## Tl3La3PaS8 (P21)
ML-HSE06 results
estimated band gap: 1.87 eV

## C9H7FO4 (P-1), C antisite on the H site (CH)
ML-HSE06 results
remark: further charges may be stable
transition level above valence band (0/-1): 2.78 eV